A fitted model's guesses for real and hypothetical materials (not first-principles results).

Cs₃Rb₂Ca₂Hg₂Br₁₃ (I4/mmm, No. 139) by ML-r2SCAN+rVV10 -> conduction-band effective mass 0.47 m_e
Rb₄AuCl₃ (Cmmm, No. 65) by ML-r2SCAN+rVV10 -> conduction-band effective mass 0.80 m_e
C₃₀H₂₂N₂O₆ (P1̄, No. 2) by ML-r2SCAN+rVV10 -> conduction-band effective mass 6.8 m_e
Y₄Ti₃SnO₁₄ (R3̄m, No. 166) by ML-DFT-r2SCAN -> conduction-band effective mass 1.96 m_e
ZnGa₄SiC₂N₆ (Pmc2₁, No. 26) by ML-r2SCAN+rVV10 -> conduction-band effective mass 0.56 m_e
Te₁₆SeO₄₇ (Pca2₁, No. 29) by ML-DFT-r2SCAN -> conduction-band effective mass 0.40 m_e
NaScO2 (C2/c) by ML-DFT-r2SCAN -> conduction-band effective mass 1.23 m_e
NbIrSe4 (Cm) by ML-r2SCAN+rVV10 -> conduction-band effective mass 0.88 m_e
C₃H₆INO (P2₁/c, No. 14) by ML-r2SCAN+rVV10 -> conduction-band effective mass 5.5 m_e
C₃₂H₂₈F₆N₈O₄Zn (P1̄, No. 2) by ML-r2SCAN+rVV10 -> conduction-band effective mass 9.6 m_e
CsHgScCl₆ (P312, No. 149) by ML-r2SCAN+rVV10 -> conduction-band effective mass 1.45 m_e
KCd(CO₃)F (P6̄c2, No. 188) by ML-DFT-r2SCAN -> conduction-band effective mass 0.58 m_e
C₄H₃BF₂LiNO₄ (Pnma, No. 62) by ML-r2SCAN+rVV10 -> conduction-band effective mass 11.2 m_e
Y₃Na₃TeS₈ (R3̄m, No. 166) by ML-DFT-r2SCAN -> conduction-band effective mass 0.57 m_e
Ca₁₃V₅Mo₃O₂₈ (Pnma, No. 62) by ML-r2SCAN+U -> conduction-band effective mass 7.9 m_e
BaYInSe4 (P21/m) by ML-r2SCAN+rVV10 -> conduction-band effective mass 0.55 m_e
MgCaCu₄V₄O₁₆ (I4̄2d, No. 122) by ML-DFT-r2SCAN -> conduction-band effective mass 15.8 m_e
Cs3KBi2O5 (Cm) by ML-r2SCAN+rVV10 -> conduction-band effective mass 1.59 m_e
Na₃SbO₃S (R3c, No. 161) by ML-DFT-r2SCAN -> conduction-band effective mass 0.45 m_e
YO2 (I4/mmm) by ML-DFT-r2SCAN -> conduction-band effective mass 0.81 m_e
Hf₃CoRh₂Bi₃ (I4̄m2, No. 119) by ML-DFT-r2SCAN -> conduction-band effective mass 0.49 m_e
TlGaCl₆ (P2₁2₁2, No. 18) by ML-r2SCAN+rVV10 -> conduction-band effective mass 0.86 m_e
AcNb3Tl4Se8O24 (P-31m) by ML-DFT-r2SCAN -> conduction-band effective mass 2.50 m_e
KBe₂PH₂ (Cmcm, No. 63) by ML-DFT-r2SCAN -> conduction-band effective mass 0.57 m_e